Surrogate-model predictions

ML-estimated r2SCAN+rVV10 predicts that cubic NdB6(111)/tetragonal TbPO4(110) (remark: this method failed a lab check: work of separation) has a work of separation (WoS) of 1.25 J/m^2.

ML-estimated r2SCAN+rVV10 gives Pnnm Pd2B(010) on I4/mcm Mo5Si3(100) a work of separation (WoS) of 3.66 J/m^2.

ML-estimated r2SCAN+rVV10 gives SiO2(101) [I-42d]/orthorhombic Ca3VN3(010) a work of separation (WoS) of 2.16 J/m^2.

ML-estimated r2SCAN+rVV10 gives orthorhombic MgNb2O6(100)/rhombohedral RbLuO2(0001) a work of separation (WoS) of 0.91 J/m^2.

ML-estimated r2SCAN+rVV10 predicts that orthorhombic TiSi(110)/cubic LiI(110) (remark: this method failed a lab check: work of separation) has a work of separation (WoS) of 0.48 J/m^2.

ML-estimated r2SCAN+rVV10 gives hexagonal Ti2GaN(0001)/trigonal Ag2BaS2(0001) (remark: this method failed a lab check: work of separation) a work of separation (WoS) of 2.29 J/m^2.

ML-estimated r2SCAN+rVV10 gives tetragonal La2BiO2(101)/monoclinic BiO2(100) (remark: this method failed a lab check: work of separation) a work of separation (WoS) of 2 J/m^2.

ML-estimated r2SCAN+rVV10 gives orthorhombic CoB(001)/cubic Ti3AlC(111) a work of separation (WoS) of 5.95 J/m^2.

ML-estimated r2SCAN+rVV10 gives the interface between In(101) and TaB(101) (remark: this method has passed no lab check, and failed one on pairs that react) an interfacial cleavage energy of 2.39 J/m^2.

ML-estimated r2SCAN+rVV10 predicts that cubic Ag(110)/monoclinic In6S7(100) (remark: this method failed a lab check: work of separation) has a work of separation (WoS) of 1.2 J/m^2.

ML-estimated r2SCAN+rVV10 gives cubic HfO2(111)/tetragonal CsAgO(110) a work of separation (WoS) of 0.43 J/m^2.

ML-estimated r2SCAN+rVV10 gives tetragonal Ta2Si(211)/cubic AlSb(100) (remark: this method failed a lab check: work of separation) a work of separation (WoS) of 2.26 J/m^2.